Estimated by a model fitted to DFT

orthorhombic Cu$_{2}$SnTe$_{3}$(121) on top of β′-TaRu(101); ML-estimated r2SCAN+rVV10; ideal work of separation (W$_{sep}$): 2.5 J m⁻²
R-3m NiBr2(0001) on R-3m Sb2Te3(0001); ML-estimated r2SCAN+rVV10; ideal work of separation (W$_{sep}$): 0.2 J m⁻²
cubic ZrRu(110) on top of β-Mo$_{2}$N(001); ML-estimated r2SCAN+rVV10; ideal work of separation (W$_{sep}$): 3.8 J m⁻²
cubic ScPt(110) on top of hexagonal Hf$_{5}$Si$_{3}$(10$\bar{1}$0); ML-estimated r2SCAN+rVV10; ideal work of separation (W$_{sep}$): 3.6 J m⁻²